# Learned estimates of DFT results for materials that may not exist

* film of Pt2Ga3 on BeTe(001): ML-r2SCAN with HSE06 band edges (remark: this method failed a lab check) n-type Schottky barrier height 1.76 eV
* a-Se76As17Na7: ML-r2SCAN+rVV10 (remark: a learned potential made the glass) density 4.32 g/cm^3
* Ca2Sn(100)/PbS(100) heterojunction: ML-r2SCAN+rVV10 with HSE06 band edges valence band offset ΔEv (positive if lower in PbS) 0.98 eV
* Lu2Se2S (space group Fddd): ML-DFT (r2SCAN) ΔEf -2.16 eV/atom
* Ti3Si3N5 (space group C222): ML-DFT (r2SCAN) room-temperature resistivity 34.3 μΩ-cm
* a-Te49S20Sb18Si13: an ML model of a learned potential density 4.62 g/cm^3
* BL AgTe2I: ML-r2SCAN+rVV10 (remark: this method failed a lab check) work of adhesion (Wad) 0.316 J/m²
* amorphous Si59Al41 oxynitride with 28% N: ML-DFT (r2SCAN) (remark: a learned potential made the glass) per-atom formation energy -2.39 eV/atom
* Cs3RbHfO4 (space group Ima2): ML-r2SCANh εs 8.7
* MgInOP (space group I212121), O vacancy: ML-DD-RSH-CAM (remark: further charges may be stable) donor level (1+/0) above Ev 0.95 eV
* OsCo/amorphous SiO2: ML-DFT (r2SCAN) (remark: a learned potential made the glass; this method failed a lab check) EWF 4.50 eV
* (10-1) Gd6NiTe2O16 surface (space group C2/c): ML-DFT (r2SCAN) surface energy 1.21 J/m²
* In0.25Al0.75As0.875P0.125/AlAsSb (Sb content 43.75%) interface, strained to GaAs (110): ML-HSE06 + spin-orbit coupling (remark: this method failed a lab check) conduction band offset ΔEc (positive if lower in In0.25Al0.75As0.875P0.125) -0.15 eV
* AlAsSb (Sb content 56.25%)/In0.3125Al0.6875As0.9375P0.0625 interface, strained to In0.375Ga0.625As (001): ML-HSE06 + spin-orbit coupling (remark: this method failed a lab check) valence band offset ΔEv (positive if lower in In0.3125Al0.6875As0.9375P0.0625) 0.51 eV
* (2-1-13) FeZr6Br12 surface (space group R-3): ML-r2SCAN+rVV10 ionization potential 4.03 eV
* Ir6InSi2Te3 (space group C2/m): ML-r2SCAN+rVV10 bare plasma frequency ωpl 3.61 eV
* film of ScPd3(110) on Cu2HgSiTe4(001): ML-r2SCAN+rVV10 with HSE06 band edges (remark: this method failed a lab check) n-type Schottky barrier height 0.35 eV
* a-MgO-Al2O3-SiO2-SrO (molar ratio 42.3:14.3:21.7:21.7): ML-DFT (r2SCAN) (remark: a learned potential made the glass) per-atom formation energy -3.05 eV/atom
* W2C(101) with an Y(0001) overlayer: ML-r2SCAN+rVV10 (remark: this method failed a lab check) separation work 3.83 J/m²
* WC (space group I41/amd): ML-DFT (r2SCAN) mean linear CTE at 300 K 4.1 ppm/K
* Ag2Zn2Ga (space group P31m): ML-DFT (r2SCAN) B0 91 GPa
* Ba2PdH2Se10O34 (space group F-43m): ML-hybrid DFT (HSE06) predicted band gap Eg 3.22 eV
* La6Rh2N (space group P21/c): ML-DFT (r2SCAN) room-temperature resistivity 301 μΩ-cm
* a-Al2O3-Y2O3-SiO2 (molar ratio 80:10.5:9.5): ML-r2SCAN with HSE06's shift (remark: a learned potential made the glass; this method failed a lab check) predicted Tauc gap energy ET 5.87 eV